Neural-network predictions for materials that may not exist (not calculations).

ML-r²SCAN+rVV10 predicts that Cs4Hf2BiCl15 [P-1, triclinic] has an electron effective mass of 3.7 m_e.
ML-r2SCAN gives Ca2CdAs2 [Cmc21, orthorhombic] an electron effective mass of 0.210 m_e.
ML-r²SCAN+U gives Fe7In(PO4)8 [P1, triclinic] an electron effective mass of 38 m_e.
ML-r²SCAN, without spin-orbit coupling, over all directions predicts that Mg5TeS4 [I4/mmm, tetragonal] has an electron effective mass of 0.33 m_e.
ML-r2SCAN gives TiCuS3O12 [P21, monoclinic] an electron effective mass of 13.9 m_e.
ML-r2SCAN gives FrBaF3 [Pm-3m] an electron effective mass of 0.44 m_e.
ML-r2SCAN predicts that SrRhF6 [P21, monoclinic] has an electron effective mass of 23.8 m_e.
ML-r2SCAN predicts that SrTiF6 [P2/c] has an electron effective mass of 20.2 m_e.
ML-r2SCAN gives Sc2Bi4Se9 [P-3, trigonal] an electron effective mass of 0.85 m_e.
ML-r²SCAN+U gives TlTiVF6 [C2/c, monoclinic] an electron effective mass of 24.6 m_e.
ML-r²SCAN+rVV10 predicts that CsRbPb2Sb2 [P3m1] has an electron effective mass of 0.28 m_e.
ML-r2SCAN gives LiCuSnS3 [Cc] an electron effective mass of 0.228 m_e.
ML-r²SCAN+rVV10 predicts that Na2Li2USe4 [C2/m, monoclinic] has an electron effective mass of 7.6 m_e.
ML-r²SCAN+rVV10 gives Li7TlH7BrO3 [P63/mmc, hexagonal] an electron effective mass of 0.69 m_e.
ML-r²SCAN+rVV10 gives Cs4SnGeSe6 [Cm, monoclinic] an electron effective mass of 1.43 m_e.
ML-r²SCAN+rVV10 gives In2AlAsP2 [P212121, orthorhombic] an electron effective mass of 0.125 m_e.
ML-r2SCAN predicts that RbK3Zn2Sn2 [Pm, monoclinic] has an electron effective mass of 0.79 m_e.
ML-r2SCAN predicts that calcium tantalum oxynitride (CaTaO2N) [P21, monoclinic] has an electron effective mass of 0.69 m_e.
ML-r2SCAN gives Ag5PSe4Cl2 [Amm2, orthorhombic] an electron effective mass of 0.238 m_e.
ML-r2SCAN predicts that K3LiBe2H8 [P-3m1] has an electron effective mass of 0.69 m_e.
ML-r²SCAN+rVV10 predicts that SnSF2 [I-4, tetragonal] has an electron effective mass of 0.52 m_e.
ML-r²SCAN+rVV10 gives Sn4TeSe3 [Pmn21] an electron effective mass of 0.262 m_e.
ML-r²SCAN+rVV10 predicts that C20H22Cl4O6 [P-1, triclinic] has an electron effective mass of 7.1 m_e.
ML-r²SCAN+rVV10 gives C8H12IN3 [P-1, triclinic] an electron effective mass of 5.8 m_e.
ML-r²SCAN+rVV10 gives BiGa3O6 [Pna21, orthorhombic] an electron effective mass of 1.12 m_e.
ML-HSE06 with spin-orbit coupling where it matters, over all directions gives RaMgSi2O6 [C2/c, monoclinic] an electron effective mass of 0.40 m_e.
ML-r²SCAN+rVV10 predicts that K2PuUTe4 [P2/m, monoclinic] has an electron effective mass of 7.7 m_e.
ML-r2SCAN predicts that HfTi2N4 [Fd-3m, cubic] has an electron effective mass of 0.37 m_e.
ML-r2SCAN gives LiSnNbO5 [Pnma, orthorhombic] an electron effective mass of 0.99 m_e.
ML-r2SCAN predicts that Sr2PrSbO6 [C2/m, monoclinic] has an electron effective mass of 0.50 m_e.
ML-r²SCAN+rVV10 gives ZnIn3Al3SnN8 [P1, triclinic] an electron effective mass of 0.194 m_e.
ML-r²SCAN+rVV10 gives Ca2InGaSe5 [Cmc21] an electron effective mass of 0.32 m_e.